Machine-learning estimates, not calculations

According to ML-HSE06, Ni on C's site next to Ti on Si's site in 4H-SiC in P63mc (remark: shallow levels aren't counted) has a transition level above valence band (-1/-2) of 2.76 eV. At the surrogate HSE06 level, a F_i-B_Hf pair in monoclinic HfO2 in No. 14 (remark: shallow levels aren't counted) shows a transition level above valence band (-1/-2) of 1.84 eV.